(100)-oriented CoSbS surface [P2_13] by ML-r2SCAN meta-GGA => IP 5.00 eV
Au2Pd2MgBa [P-3m1] by ML-r2SCAN meta-GGA => rigidity modulus 26.9 GPa